ZrYAs2 [R-3m, No. 166] was studied in ML-r2SCAN meta-GGA, where its electron-phonon resistivity at 300 K equals 25.3 μΩ·cm.
Within ML-r2SCAN meta-GGA, a neutral boron vacancy in RhSc2B6 [Pbam, No. 55] (B-rich conditions) is found to have a defect formation enthalpy ΔHf of 1.77 eV.
Within ML-r2SCAN+rVV10 with HSE06 band edges, P-6m2 TaN(10-10) on Pna21 BiInO3(010), fit 2 (remark: this method failed a lab check) is found to have a Schottky barrier height for electrons of 1.34 eV.
La0.5Y0.5InO3/Ba0.5Sr0.5HfO3, strained to CaHfO3 (001) was studied in an ML model of a dielectric-dependent hybrid + SOC (remark: this method failed a lab check), where its valence band step from the second layer to the first layer equals 0.65 eV.